Ir (111)/GaN (11−20) (wurtzite type) interface | ML-r2SCAN+rVV10 | interface distance d_int 2.06 Å
CuZn (110)/SiO2 (110) (rutile structure) interface | ML-r2SCAN+rVV10 | interface distance d_int 2.07 Å
Pt (001)/LaAlO3 (10−14) (rhombohedral perovskite type) interface | ML-r2SCAN+rVV10 | interface distance d_int 1.82 Å
Y(0001) on TiO2(100) (rutile structure) | ML-r2SCAN+rVV10 | interface distance d_int 1.12 Å
Cr (110)/B-terminated VB2 (0001) (aluminium diboride type) interface | ML-r2SCAN+rVV10 | interface distance d_int 1.74 Å
Pt (111)/WSi2 (101) (molybdenum disilicide type) interface | ML-r2SCAN+rVV10 | interface distance d_int 1.76 Å
Ru (0001)/Nb-terminated NbB2 (0001) (aluminium diboride type) interface | ML-r2SCAN+rVV10 | interface distance d_int 2.24 Å
Hf(0001) on TiO2-ended BaTiO3(001) (cubic perovskite structure) | ML-r2SCAN+rVV10 | interface distance d_int 1.48 Å
RuAl (110)/K-terminated KMgF3 (001) (cubic perovskite type) interface | ML-r2SCAN+rVV10 | interface distance d_int 2.95 Å
TiN(001) on MgWO4(−111) (wolframite structure) | ML-r2SCAN+rVV10 | interface distance d_int 1.92 Å
Ni(111) on BaO-ended BaSnO3(001) (cubic perovskite structure) | ML-r2SCAN+rVV10 | interface distance d_int 2.46 Å
Ru (0001)/Mo2C (110) (ζ-Fe2N type) interface | ML-r2SCAN+rVV10 | interface distance d_int 1.80 Å
CuZn (110)/Mo-terminated Mo3Si (001) (A15 type) interface | ML-r2SCAN+rVV10 | interface distance d_int 1.80 Å
La (001)/CoSi2 (110) (fluorite type) interface | ML-r2SCAN+rVV10 | interface distance d_int 2.15 Å
Re (0001)/RuSi (110) (caesium chloride type) interface | ML-r2SCAN+rVV10 | interface distance d_int 2.14 Å
Ag (001)/CaZrO3 (001) (orthorhombic perovskite type) interface | ML-r2SCAN+rVV10 | interface distance d_int 2.15 Å
Zn(0001) on B-ended TiB2(0001) (aluminium diboride structure) | ML-r2SCAN+rVV10 | interface distance d_int 2.09 Å
Pt (001)/TaB (111) (CrB type) interface | ML-r2SCAN+rVV10 | interface distance d_int 1.68 Å
Os(0001) on Al-ended LiAlO2(101) (γ-LiAlO2 structure) | ML-r2SCAN+rVV10 | interface distance d_int 1.96 Å
Pd (001)/Mo-terminated Mo2B (001) (CuAl2 type) interface | ML-r2SCAN+rVV10 | interface distance d_int 2.07 Å
CoAl (110)/B-terminated AlB2 (10−14) (aluminium diboride type) interface | ML-r2SCAN+rVV10 | interface distance d_int 1.55 Å
Pd (001)/WO3 (001) (monoclinic tungsten trioxide type) interface | ML-r2SCAN+rVV10 | interface distance d_int 1.67 Å
W (110)/LaInO3 (001) (orthorhombic perovskite type) interface | ML-r2SCAN+rVV10 | interface distance d_int 1.31 Å
Al(001) on Si-ended V3Si(111) (A15 structure) | ML-r2SCAN+rVV10 | interface distance d_int 1.38 Å
In(101) on ReB2(10−10) (rhenium diboride structure) | ML-r2SCAN+rVV10 | interface distance d_int 2.15 Å
Bi (0001)/ZrO2 (210) (polar orthorhombic hafnia structure) interface | ML-r2SCAN+rVV10 | interface distance d_int 2.23 Å
Ir(111) on Si2N2O(110) (sinoite structure) | ML-r2SCAN+rVV10 | interface distance d_int 1.98 Å
Au (111)/ZnF2 (110) (rutile type) interface | ML-r2SCAN+rVV10 | interface distance d_int 2.25 Å
Li (110)/AlF3 (01−12) (rhombohedral trifluoride type) interface | ML-r2SCAN+rVV10 | interface distance d_int 0.98 Å
CoAl (110)/V-terminated VB2 (0001) (aluminium diboride type) interface | ML-r2SCAN+rVV10 | interface distance d_int 2.10 Å
Ce (001)/MgTiO3 (0001) (ilmenite type) interface | ML-r2SCAN+rVV10 | interface distance d_int 1.85 Å
Ir(001) on Ta2C(01−11) (anti-CdI2 structure) | ML-r2SCAN+rVV10 | interface distance d_int 2.04 Å